Estimated by a model fitted to DFT

Cr_i migration in garnet YAG (doubly positive) was studied in ML-r²SCAN, where its migration barrier equals 0.97 eV. Within estimated r²SCAN, Ru_i migration in cuprite cuprous oxide (singly positive) is found to have a migration barrier of 0.83 eV. Vacancy-assisted diffusion of substitutional Re on Nb sites in bcc niobium was studied in estimated r²SCAN, where its migration barrier equals 1.7 eV. Within ML-r²SCAN, interstitial vanadium diffusion in wurtzite zinc oxide (singly positive) is found to have a migration barrier of 1.03 eV. S_i migration in rocksalt magnesium oxide (doubly negative) was studied in surrogate HSE06, where its migration barrier equals 1.57 eV. Vacancy-assisted diffusion of substitutional Sn on Zn sites in zincblende zinc telluride (net charge 0) was studied in ML-estimated r²SCAN, where its migration barrier equals 1.5 eV. Within estimated r²SCAN, vacancy-assisted diffusion of substitutional Si on Ge sites in diamond-cubic germanium (singly negative) is found to have a migration barrier of 1.06 eV. Vacancy-assisted diffusion of substitutional vanadium on C sites in 4H-silicon carbide (singly positive) was studied in ML-estimated r²SCAN, where its migration barrier equals 5.08 eV. Mn_i migration in corundum alumina (net charge 0) was studied in ML-estimated r²SCAN, where its migration barrier equals 2.34 eV. Within ML-predicted r²SCAN, vacancy-assisted diffusion of substitutional S on O sites in rutile germanium dioxide (net charge 0) is found to have a migration barrier of 3.62 eV. Within ML-predicted r²SCAN, vacancy-assisted diffusion of substitutional Sc on Ti sites in rocksalt titanium nitride is found to have a migration barrier of 4.05 eV. C_i migration in diamond-cubic silicon (singly negative) was studied in ML-estimated r²SCAN, where its migration barrier equals 0.5 eV.